Estimates, from a fitted model

# ML-estimated modulus of compression [GPa]; ML-estimated Youngs modulus [GPa]; ML-estimated volume per atom [Å³ per atom]
As4Re3: 174 247 16.43
CeSi2B2: 127 218 14.64
Nd2Zr3Ti3O15: 145 193 12.51
praseodymium dititanate (Pr2Ti2O7): 169 218 12.41
SC6N2F4: 9.6 11.3 13.07
Fe4B5: 245 346 7.97
AgAlSi2O6: 126 169 11.01
Co0.3Fe0.7F2: 99 90 11.97
CoNiSb: 143 148 14.38
TiGe: 135 196 16.14
aluminium orthovanadate (AlVO4): 120 179 11.49
SC12Se2: 16.3 25.5 15.67
Be0.36Fe2.64O4: 196 192 10.10
Yb(HO)3: 71 101 8.82
Al6Ga5Au9O30: 123 160 11.64
Na3La2HSe4: 39.5 57 24.1